Estimated by a model fitted to DFT

| Crystal | Theory | Remark | Interfacial work of separation [J/m²] |
|---|---|---|---|
| P63/mmc V2AlC(0001) on R3m InSe(0001) | ML-estimated r2SCAN+rVV10 | this method failed a lab check: work of separation | 2 |
| TiN(001) in contact with ZnTiO3(0001) (ilmenite type) | ML-estimated r2SCAN+rVV10 | this method failed a lab check: a work of adhesion's change between two substrates | 1 |